Neural-network predictions for possibly hypothetical materials:

[ML-r2SCAN] Ca2IrSn5 (space group No. 121): shear modulus = 21.7 GPa
[ML-r2SCAN] Cs2RbMg3Zn3 (space group No. 131): shear modulus = 7.2 GPa
[ML-PBEsol] PtInGe (space group C2/m): shear modulus = 33.6 GPa
[ML-r2SCAN] Zn6TbZr5N12 (space group No. 13): shear modulus = 80 GPa
[ML-r2SCAN+rVV10] ScZrSb2 (space group Pmma): shear modulus = 46.7 GPa
[ML-r2SCAN] Sc4AlSnN2 (space group No. 187): shear modulus = 85 GPa
[ML-r2SCAN] Pb3Si2O7 (space group No. 167): shear modulus = 17.6 GPa
[ML-r2SCAN] Sr5Si2O8F2 (space group No. 14): shear modulus = 42.4 GPa